Calculated results with some random noise added

approximate hybrid DFT (HSE06) predicts that the (Li_{i} + B_{Ge}) complex in Ge-I has a pairing energy for neutral defects (energy released on pairing) of 0.58 eV.

approximate hybrid DFT (HSE06) gives the (Ti_{Al} + Ge_{Al}) complex in alpha-Al2O3 (R-3c, no. 167) a pairing energy for (Ge_{Al}–Ti_{Al})²⁺ formed from Ge_{Al}⁺ + Ti_{Al}⁺ (energy released on pairing) of -0.73 eV.

approximate hybrid DFT (HSE06) gives the (Mg_{Ga} + Al_{Ga}) complex in wurtzite GaN (P63mc, no. 186) a pairing energy for E_F at the VBM (energy released on pairing) of 0.26 eV.

approximate hybrid DFT (HSE06) predicts that the (W_{Hf} + La_{Hf}) complex in HfZrO4 (Pc, no. 7) (an ordered alloy) (remark: some electrons of La_Hf–W_Hf(-4) may be the host's own; some electrons of W_Hf(-3) may be the host's own) has a pairing energy for (La_{Hf}–W_{Hf})⁴⁻ formed from La_{Hf}⁻ + W_{Hf}³⁻ (energy released on pairing) of -0.06 eV.